formula  symmetry  system  functional  remark  transition level ε(1+/0) measured from the VBM [eV]
titanium dioxide (TiO<sub>2</sub>)  I4<sub>1</sub>/amd, No. 141  H<sub>i</sub> defect  ML-HSE06  further charges may be stable  3.7
Sc2Se3  C2/m  F on Se's site  ML-DD-RSH-CAM  further charges may be stable  1.6
C6H8BKN4  Cmc21  As on N's site  ML-HSE06  further charges may be stable  0.9
Sb(SO4)(OH)·H2O  P21/c  Cl on O's site  ML-r2SCAN with HSE06 band edges  further charges may be stable  3.1
UCs6S6  Pmmm  S antisite on the Cs site (S_Cs)  ML-DD-RSH-CAM  further charges may be stable  1.3
MgCdS<sub>2</sub>  P3m1, No. 156  S<sub>i</sub> defect  ML-r2SCAN+rVV10 with HSE06 band edges  further charges may be stable  0.6
calcium zirconate (CaZrO<sub>3</sub>)  Pnma, No. 62  N<sub>O</sub> defect  ML-HSE06  further charges may be stable  2.0
yttrium oxyfluoride (YOF)  P2<sub>1</sub>/c, No. 14  S<sub>F</sub> defect  ML-r2SCAN with HSE06 band edges  further charges may be stable  1.7